Predictions of a model fitted to DFT for possibly hypothetical materials (not calculations)

Na4MgBr6(11-20) slab [R-3c]
functional: ML-r²SCAN+rVV10
VBM depth below vacuum: 6.5 eV

Na3CuO2(0 1 1) slab [Ibam]
functional: ML-r²SCAN
VBM depth below vacuum: 2.2 eV

calcium selenide(10-10) slab [P6_3/mmc]
functional: ML-r²SCAN
VBM depth below vacuum: 5.1 eV

Na3La4Sc2Ru3O18(1 0 1) slab [Cc]
functional: ML-r²SCAN
VBM depth below vacuum: 4.8 eV

barium zirconium sulfide(0 1 0) slab [Cmcm]
functional: ML-r²SCAN+rVV10
VBM depth below vacuum: 5.2 eV

Ba2AgAsTe [P63/mmc], (10-14) surface
functional: ML-r²SCAN+rVV10
VBM depth below vacuum: 3.4 eV

lithium thiogallate(1 0 0) slab [Pna2_1]
functional: ML-PBEsol
VBM depth below vacuum: 6.2 eV

manganese titanate(0001) slab [R-3]
functional: ML-r²SCAN
VBM depth below vacuum: 4.2 eV